Estimates for ideal, clean interfaces

a Cd(0001) [P63/mmc]/YScO3(100) [Pnma] stack was studied in estimated r2SCAN+rVV10 (remark: this method failed a lab check: work of separation), where its work of separation equals 0.68 J/m². Within estimated r2SCAN+rVV10, an Ir3Si4(100) [Pnma]/PdGe(011) [Pnma] stack is found to have a work of separation of 3.08 J/m². an YNbO4(22-1) [C2/c]/RbLaO2(0001) [R-3m] stack was studied in estimated r2SCAN+rVV10, where its work of separation equals 0.39 J/m². Within estimated r2SCAN+rVV10, a Nb2Se(100) [C2/m]/LaN(100) [Fm-3m] stack (remark: this method failed a lab check: work of separation) is found to have a work of separation of 1.3 J/m². a GeO2(110) [P42/mnm]/SnSe2(0001) [P-3m1] stack was studied in estimated r2SCAN+rVV10, where its work of separation equals 0.25 J/m². Within estimated r2SCAN+rVV10, a Ca(110) [Fm-3m]/NbC(100) [Fm-3m] stack is found to have a work of separation of 1.33 J/m². Within estimated r2SCAN+rVV10, a LaOF(101) [P4/nmm]/RbSmS2(0001) [R-3m] stack is found to have a work of separation of 0.25 J/m². Fd-3m ZrW2(100) on P-4m2 Ga2AsP(112) [zincblende (110)] was studied in estimated r2SCAN+rVV10 (remark: this method failed a lab check: work of separation), where its work of separation equals 3.44 J/m². a WO3(001) [P4/nmm]/Ta2O5(110) [C2/c] stack was studied in estimated r2SCAN+rVV10, where its work of separation equals 0.3 J/m². Within estimated r2SCAN+rVV10, P21/c BaO2H2(001) on Immm LiC(101) is found to have a work of separation of 0.66 J/m². Within estimated r2SCAN+rVV10, a Ni3Si(110) [Pm-3m]/MgRh2O4(110) [Fd-3m] stack (remark: this method failed a lab check: work of separation) is found to have a work of separation of 3.74 J/m². a LuPd(110) [Pm-3m]/YB6(110) [Pm-3m] stack was studied in estimated r2SCAN+rVV10, where its work of separation equals 2.92 J/m². Within estimated r2SCAN+rVV10, a FeAl3Si2(001) [Pbcn]/Ca4Al6O13(100) [I-43m] stack (remark: this method failed a lab check: work of separation) is found to have a work of separation of 1.4 J/m². Within estimated r2SCAN+rVV10, an Y3Ge5(001) [Fdd2]/SrZrO3(100) [Pm-3m] stack (remark: this method failed a lab check: work of separation) is found to have a work of separation of 1.18 J/m². a Ta(110) [Im-3m]/CuAl2(211) [I4/mcm] stack was studied in estimated r2SCAN+rVV10, where its work of separation equals 4.07 J/m². Within estimated r2SCAN+rVV10, a CdS(100) [F-43m]/CdSnAs2(100) [I-42d] stack is found to have a work of separation of 0.95 J/m². a Fe3Al2Si4(021) [Cmcm]/La(100) [Fm-3m] stack was studied in estimated r2SCAN+rVV10, where its work of separation equals 3.03 J/m². a LaP(100) [Fm-3m]/Sb2Te2Se(0001) [R-3m] stack was studied in estimated r2SCAN+rVV10, where its work of separation equals 0.43 J/m². Within estimated r2SCAN+rVV10, R-3m GaGeTe(0001) on R-3m Bi2Se3(0001) is found to have a work of separation of 0.3 J/m². C2/m NbSb2(10-1) on Pm-3n W(110) was studied in estimated r2SCAN+rVV10, where its work of separation equals 2.71 J/m². a Ta(110) [Im-3m]/SbI3(01-12) [R-3] stack was studied in estimated r2SCAN+rVV10 (remark: this method failed a lab check: work of separation), where its work of separation equals 2.4 J/m². Within estimated r2SCAN+rVV10, an Ag2BaS2(0001) [P-3m1]/LaAsTe(001) [Pnma] stack is found to have a work of separation of 1.17 J/m². a BeSe(110) [F-43m]/SrMoO4(001) [I41/a] stack was studied in estimated r2SCAN+rVV10, where its work of separation equals 0.59 J/m². Within estimated r2SCAN+rVV10, Pt(111) deposited on molybdenum disilicide-structured MoSi2(101) (remark: this method has passed no lab check, and failed one on pairs that react) is found to have a work of separation of 4.53 J/m².